A fitted model's guesses for known or invented materials

When the (102) face of AgZn2InSe4 (I-42m) is calculated with ML-r²SCAN, the ionization potential (IP) is 5.77 eV.
We ran ML-r²SCAN on the (112) face of ZnMnSe2 (P-4m2) and found that its ionization potential (IP) is 5.90 eV.
When the (10-11) face of Tc2O7 (R-3) is calculated with ML-r²SCAN, the ionization potential (IP) is 8.93 eV.
We ran ML-r²SCAN+rVV10 on the (20-1) surface of Li2CuBr4 (C2/m) and found that its ionization potential (IP) is 6.78 eV.
We ran ML-r²SCAN+D4 on the (0001) face of PdS2 (P-3m1) and found that its ionization potential (IP) is 5.65 eV.
When the (10-1) surface of La4Se3SCl4 (P2/c) is calculated with ML-r²SCAN+D4, the ionization potential (IP) is 5.75 eV.
We ran ML-r²SCAN+D4 on the (100) surface of Y5ZrNbO12 (P1) and found that its ionization potential (IP) is 5.30 eV.
We ran ML-r²SCAN on the (213) surface of NaCdAlWO6 (P42/mmc) and found that its ionization potential (IP) is 6.61 eV.
When the (110) face of Rb6Li6ZrGe2O12 (C2) is calculated with ML-r²SCAN, the ionization potential (IP) is 3.41 eV.
We ran ML-r²SCAN on the (110) face of AlTi4Se8 (F-43m) and found that its ionization potential (IP) is 5.11 eV.
When the (10-14) face of GeBi2Te4 (R-3m) is calculated with ML-r²SCAN+D4, the ionization potential (IP) is 4.93 eV.
When the (110) face of MgZn(HfN2)2 (I2_12_12_1) is calculated with ML-r²SCAN, the ionization potential (IP) is 4.45 eV.
We ran ML-r²SCAN+U on the (102) face of ZnSnO3 (Pnma) and found that its ionization potential (IP) is 6.84 eV.
When the (010) face of In3BN4 (Cm) is calculated with ML-r²SCAN, the ionization potential (IP) is 5.02 eV.
We ran ML-r²SCAN+rVV10 on the (010) face of CdBe2Te3 (Imm2) and found that its ionization potential (IP) is 5.47 eV.
When the (0001) face of Si5O(AsO4)6 (R-3) is calculated with ML-r²SCAN, the ionization potential (IP) is 8.57 eV.
When the (131) face of SrCoZr2N4 (Cmcm) is calculated with ML-r²SCAN+rVV10, the ionization potential (IP) is 3.15 eV.
We ran ML-r²SCAN+U+rVV10 on the (001) face of InOF (Pmmn) and found that its ionization potential (IP) is 8.23 eV.
When the (10-1) face of Rb2Mg2HF5 (P2_1/m) is calculated with ML-r²SCAN, the ionization potential (IP) is 4.96 eV.
When the (110) face of Ag2CdSiS4 (Pmc2_1) is calculated with ML-r²SCAN, the ionization potential (IP) is 5.72 eV.
When the (001) face of Ni(BF4)F (I-4) is calculated with ML-r²SCAN+U+rVV10, the ionization potential (IP) is 9.55 eV.
We ran ML-r²SCAN+rVV10 on the (101) face of Rb3AlBi2 (Ibam) and found that its ionization potential (IP) is 2.65 eV.
When the (011) surface of Ag2GeO3 (P212121) is calculated with ML-PBEsol, the ionization potential (IP) is 5.67 eV.
When the (010) face of Ba2BeP2 (Ibam) is calculated with ML-r²SCAN, the ionization potential (IP) is 2.32 eV.
We ran ML-r²SCAN+rVV10 on the (105) face of ordered MgTe0.8S0.2 (Immm) and found that its ionization potential (IP) is 5.06 eV.
We ran ML-r²SCAN+rVV10 on the (010) surface of Ba2TaN3 (Cmcm) and found that its ionization potential (IP) is 2.09 eV.
We ran ML-r²SCAN on the (001) face of ZnAlMoO4 (P-4m2) and found that its ionization potential (IP) is 3.77 eV.
When the (001) face of CsAuSnTe3 (C2/m) is calculated with ML-r²SCAN+rVV10, the ionization potential (IP) is 4.36 eV.
When the (111) face of Rb2NaGaF6 (Fm-3m) is calculated with ML-r²SCAN, the ionization potential (IP) is 6.42 eV.
When the (11-24) surface of CaPbMgCl6 (P-31c) is calculated with ML-r²SCAN+rVV10, the ionization potential (IP) is 7.35 eV.
When the (001) surface of BaGeSb8O12F6 (P2/m) is calculated with ML-r²SCAN, the ionization potential (IP) is 5.91 eV.
We ran ML-r²SCAN on the (11-20) face of ScInS3 (P6_1) and found that its ionization potential (IP) is 6.40 eV.